Surrogate-model predictions

Calculations on P replacing a Ge atom beside B on the Si site in zinc-blende SiGe [F-43m] (an ordered alloy) with ML-estimated HSE06 yield a complex binding energy for total charge 0 of 0.3 eV.
Calculations on vanadium in an interstitial position next to Be in an interstitial position in cubic diamond (carbon) with surrogate HSE yield an Eb (positive = bound) for Fermi level at the conduction band minimum of 2.29 eV.
With surrogate HSE06, we obtain for Sc in place of one Zr atom beside substitutional Fe on the Zr sublattice in monoclinic ZrO2 a binding energy when E_F lies at the host's own trapped hole's level of 0.24 eV.
With ML-estimated HSE06, we obtain for the nearest-neighbour pair of interstitial Ni and a single C vacancy in 4H-SiC a binding energy (attraction positive) for v_C(+1) + Ni_i(0) → v_C–Ni_i(+1) of 1.94 eV.
Calculations on Y substituting for Si adjacent to C occupying one Si site in quartz (SiO2) [P3221] with ML-estimated HSE06 yield a binding energy (positive if they attract) (between neutral defects) of 1.52 eV.
With surrogate HSE06, we obtain for Ta at a site normally held by Hf and the P_Si substitutional defect side by side in hafnon, HfSiO4 a binding energy (attraction positive) for P_Si(+1) + Ta_Hf(-1) → P_Si–Ta_Hf(0) of 0.79 eV.
With surrogate HSE06, we obtain for As on Ge's site next to interstitial Mn in rutile GeO2 a binding energy of the pair in charge state +4 of -0.96 eV.
Calculations on a single N atom replacing S immediately neighbouring Al at a site normally held by Zn in zinc-blende ZnS with ML-estimated HSE06 yield an association energy for Al_Zn(+1) + N_S(-1) → Al_Zn–N_S(0) of 1.01 eV.
With surrogate HSE06, we obtain for F occupying one N site paired with the Y_Ga substitutional defect at nearest-neighbour distance in wurtzite GaN [P63mc] a defect-pair binding energy for F_N(+2) + Y_Ga(0) → F_N–Y_Ga(+2) of 0.51 eV.
With ML-HSE06, we obtain for the 1NN complex of the Ag_Zn substitutional defect with a vacant Zn site in wurtzite ZnO an association energy for Ag_Zn(-1) + v_Zn(-2) → Ag_Zn–v_Zn(-3) of -0.77 eV.
With ML-predicted HSE06, we obtain for Zn at a site normally held by Mo with Sn occupying one Mo site as its nearest neighbour in 2H-MoS2 a complex binding energy for total charge 0 of 0.42 eV.
Calculations on an Al_Si substitution next to substitutional Au on the Si sublattice in diamond cubic Si [Fd-3m] with estimated HSE06 yield an energy lowering upon pairing, Al_Si(-1) + Au_Si(+1) + h⁺ → Al_Si–Au_Si(+1) of 1.27 eV.
Calculations on a C_Al substitution next to In in place of one Al atom in corundum (Al2O3) with ML-predicted HSE06 yield a Fermi-level-dependent binding energy at the conduction band's bottom of 2.41 eV.
Calculations on interstitial Li as a nearest neighbour of Y at a site normally held by Ga in β-Ga2O3 with ML-HSE06 yield a binding energy (positive if they attract) (Y_Ga(0) + Li_i(+1) → Y_Ga–Li_i(+1)) of 0.07 eV.
With ML-estimated HSE06, we obtain for the nearest-neighbour configuration of one O atom in place of a host N atom and Be at a site normally held by Si in β-Si3N4 [P63/m] a neutral complex dissociation energy of 5.22 eV.
Calculations on P at a site normally held by O and the V_Zr defect on neighbouring sites in HfZrO4 [Pc] (an ordered alloy) with ML-estimated HSE06 yield an energy released by the reaction P_O(+1) + v_Zr(-4) → P_O–v_Zr(-3) of 2.49 eV.
Calculations on the first-neighbour pair formed by Li substituting for Hf and Mg occupying one Hf site in polar orthorhombic HfO2 with estimated HSE06 yield an energy lowering upon pairing, Li_Hf(-3) + Mg_Hf(-2) → Li_Hf–Mg_Hf(-5) of -0.82 eV.
Calculations on Ag on Al's site next to K on Al's site in zinc-blende AlAs with ML-estimated HSE06 yield a binding energy (positive if they attract) (Fermi level at the valence band's top) of 0.29 eV.
Calculations on In on the Ge sublattice adjacent to the C interstitial in germanium with surrogate HSE06 yield a E_B (neutral) of 0.93 eV.
Calculations on a complex of a Ca_W substitution and a F interstitial in bulk 2H-WS2 with ML-estimated HSE06 yield a pair binding energy for a Fermi level at the conduction band's bottom of -0.4 eV.
With estimated HSE06, we obtain for Ca at an Al site next to an Al interstitial in rhombohedral perovskite LaAlO3 a binding energy (positive if they attract) (between neutral defects) of 5.42 eV.
Calculations on substitutional Na on the Ga site adjacent to a vacancy on the Ga sublattice in zinc-blende GaSb [F-43m] with estimated HSE06 yield a binding energy (positive if they attract) (between neutral defects) of 1.04 eV.
Calculations on a vacancy of In next to interstitial vanadium (V, which isn't a vacancy) in InGaZnO4 [P2/m] (an ordered alloy) with surrogate HSE06 yield a binding energy (positive if they attract) (Fermi level at the valence band's top) of 2.75 eV.
Calculations on the Sc_Mg-Sn_Mg complex in rock-salt MgO with ML-estimated HSE06 yield a stabilization energy of the pair in Sc_Mg(0) + Sn_Mg(-1) → Sc_Mg–Sn_Mg(-1) of 0.78 eV.